# ML estimates for materials that may not exist (not calculations)

crystal	symmetry	system	theory	remark	result
C10H11Cl4FrN2	Cmc21	-	ML-r2SCAN + SOC	-	conduction spin splitting 0.0 meV
CaMg3SiN4	I41/a	C on N's site	ML-r2SCAN with HSE06 band edges	further charges may be stable	transition level below conduction band (+1/0) 2.81 eV
La3Hf3MnZn3Sn	C2	-	ML-r²SCAN	-	predicted band gap with spin-orbit coupling 0.00 eV
AgPGe2Br6	C2/c	-	ML-r2SCAN+rVV10 shifted to the HSE06 gap	-	birefringence at long wavelengths 0.098
CsNa2Ca3Br9	R-3	-	ML-r2SCAN+rVV10	-	electron mass (in the ab plane) 0.39 m_e
Mg2PdGa3	P4/mmm	-	ML-r²SCAN	-	universal anisotropy index 2.9
Ba5(AsO4)2(SO4)S	Pm	-	ML-r²SCAN	-	electron density of states mass 0.56 m_e
CuGa2O4	I41/amd	-	ML-r²SCAN	-	vibrational free energy (600 K) -42 meV/atom
Ba3NpS6	R-3c	-	ML-r2SCAN+rVV10	-	vibrational free energy (50 K) 28.6 meV/atom
ordered K1.5Na1.5Ag3Sb2	C2	-	ML-r²SCAN	-	r2SCAN gap without the coupling 0.55 eV
CaNdGaSnO6	Cmc21	-	ML-r2SCAN + SOC	-	valence spin splitting 0.11 meV
SrTm2S6	Pnnm	at 300 K	ML-r2SCAN+rVV10	-	lattice thermal conductivity 2.76 W/(m K)
Ca3Pu2ScH6	C2/m	-	ML-r²SCAN	-	rms Fermi velocity 1.23 ×10⁵ m/s
Ru3In2Ge2	Immm	-	ML-r²SCAN	-	largest atomic moment 0.303 μB
Ca3Zn4	Immm	-	ML-r²SCAN	-	sunlight absorbed by an opaque piece 24.8 %
SrPd2AlAs	P4/nmm	-	ML-r²SCAN	-	colour CIELAB (L*) 79.2
Ba3PuO6	R-3	-	ML-r²SCAN	-	density 6.38 g/cm³
Cu3Au(111) on diplatinum silicide (100)	-	-	ML-r2SCAN+rVV10	this method failed a lab check	contact angle 37 degrees
Li4Mn3Fe3Nb2O16	P1	-	ML-r²SCAN	-	lead of parallel spins over the best other order -100 meV per magnetic atom
Y2TeS2	R3m	-	ML-r2SCAN+rVV10	-	vibrational free energy (1000 K) -404 meV/atom
SrCu2GeS4	P3221	Sb_Ge	ML-r2SCAN with HSE06 band edges	further charges may be stable	transition level below conduction band (0/-1) 0.98 eV
CaAl4O7	Pmn21	-	ML-r2SCAN + SOC	-	conduction spin splitting 0.0 meV
C24H12Br2F8N6O2	P-1	-	ML-r²SCAN	-	elastic constant (C33) 25 GPa
Mn4CrF10	R-3m	-	ML-r2SCAN+U+rVV10	-	distance to the next valence band of its spin 0.547 eV